{"compound": "MgZn7Te2S10", "space_group": "F-43m", "system": "Zr on Zn's site", "method": "ML-hybrid DFT (HSE06)", "remark": "further charges may be stable", "trap level Et − Ev (+1/0) [eV]": 1.04}
{"compound": "HgGa₂Te₄", "space_group": "I4̄, #82", "system": "Ba replacing Hg", "method": "ML-hybrid DFT (HSE06)", "remark": "further charges may be stable", "trap level Et − Ev (+1/0) [eV]": 0.07}
{"compound": "SiO₂", "space_group": "C2/c, #15", "system": "As replacing Si", "method": "ML-hybrid DFT (HSE06)", "remark": "further charges may be stable", "trap level Et − Ev (+1/0) [eV]": 4.44}
{"compound": "Nd₇LuO₈F₈", "space_group": "C2/m, #12", "system": "Zr replacing Nd", "method": "ML-r2SCAN with HSE06 band edges", "remark": "further charges may be stable; 4f levels left out", "trap level Et − Ev (+1/0) [eV]": 4.99}